Values estimated by a neural network.

ScNbO₄ (Cmmm); an ML model of a calculation of effective masses (r2SCAN on HSE06's structure, without spin-orbit coupling); mean hole effective mass mh* 2.0 mₑ
Tl(0001) on KTaO3(110) (cubic perovskite structure); ML-r2SCAN+rVV10 (remark: this method failed a lab check); ideal work of separation 0.4 J m-2